ML-r²SCAN predicts that TaNb₃Al₃Sn₃ (space group P4/mmm) has a real dielectric function ε_1(633 nm) of 9. ML-r²SCAN predicts that La₂AgAu₃Sn₄ (space group P4̄m2) has a real dielectric function ε_1(633 nm) of 0. ML-r²SCAN gives Ba₂PdAlCu₆ (space group R3̄m) a real dielectric function ε_1(633 nm) of -6. ML-r²SCAN predicts that Hf₄GaAs₂S (space group Immm) has a real dielectric function ε_1(633 nm) of 3. ML-r²SCAN gives TaNi₂Cu₃ (space group C2/m) a real dielectric function ε_1(633 nm) of 2. ML-r²SCAN gives YNb2C2 (space group R-3m) a real dielectric function ε_1(633 nm) of 4. ML-r²SCAN gives Ta₄ZnSiC₂ (space group P6̄m2) a real dielectric function ε_1(633 nm) of 0. ML-r²SCAN gives RhCu₅ (space group Cmmm) a real dielectric function ε_1(633 nm) of -10. ML-r2SCAN+rVV10 predicts that Rh₂ZrSb₃ (space group I4/mmm) has a real dielectric function ε_1(633 nm) of 0. ML-r²SCAN gives MgW₂AuN (space group P4/mmm) a real dielectric function ε_1(633 nm) of 3. ML-r²SCAN predicts that VBa (space group P4/nmm) has a real dielectric function ε_1(633 nm) of -1. ML-r²SCAN predicts that TaNi₆Sn (space group R3) has a real dielectric function ε_1(633 nm) of -1. ML-r²SCAN predicts that ScNbNi2Pt4 (space group R-3m) has a real dielectric function ε_1(633 nm) of 6. ML-r²SCAN gives Hf2MnC2 (space group C2/m) a real dielectric function ε_1(633 nm) of 6. ML-r²SCAN predicts that V₄GeB₂As (space group P4/nmm) has a real dielectric function ε_1(633 nm) of 4. ML-r²SCAN predicts that Zr2TiMg (space group P4/mmm) has a real dielectric function ε_1(633 nm) of -5. ML-r²SCAN predicts that Mg₃Ru₅Si₂ (space group P4/mbm) has a real dielectric function ε_1(633 nm) of -4. ML-r²SCAN predicts that Cr₂Ga₄Ni₁₅Ge₆Rh₃ (space group Pmc2₁) has a real dielectric function ε_1(633 nm) of -2. ML-r²SCAN gives Mg₄Pt₂Zn (space group R3̄m) a real dielectric function ε_1(633 nm) of -15. ML-r2SCAN+U gives Ba3Fe2GaO9 (space group P-3m1) a real dielectric function ε_1(633 nm) of 3. ML-r²SCAN predicts that Eu₃Cu₂Zn₂As₄ (space group P4₂/mmc) has a real dielectric function ε_1(633 nm) of 13. ML-r2SCAN+rVV10 predicts that Sc₄CrAsSe₂ (space group P2/m) has a real dielectric function ε_1(633 nm) of 5. ML-r²SCAN predicts that La₂Pt₃AuGe₄ (space group P4̄m2) has a real dielectric function ε_1(633 nm) of -1. ML-r²SCAN predicts that SrMgAu₂Al₂ (space group Fm3̄) has a real dielectric function ε_1(633 nm) of -6. ML-r²SCAN gives Sn₅Sc (space group P6̄2m) a real dielectric function ε_1(633 nm) of -26. ML-r²SCAN gives LiSn₄Se₈ (space group R3̄m) a real dielectric function ε_1(633 nm) of 9. ML-r²SCAN predicts that La2NiPd3As4 (space group P21/m) has a real dielectric function ε_1(633 nm) of 3. ML-r2SCAN+rVV10 gives Ba2RhZnSb2 (space group P-6m2) a real dielectric function ε_1(633 nm) of 3. ML-r²SCAN predicts that Ca₈TiSi₁₃RhAu₃ (space group P1) has a real dielectric function ε_1(633 nm) of 6. ML-r²SCAN predicts that La₁₂Ir₆Ti (space group Im3̄) has a real dielectric function ε_1(633 nm) of -4. ML-r²SCAN predicts that In₄Ga₃Ge (space group P4/mmm) has a real dielectric function ε_1(633 nm) of -45. ML-r2SCAN+rVV10 gives HfTiSb (space group I4/mmm) a real dielectric function ε_1(633 nm) of 1.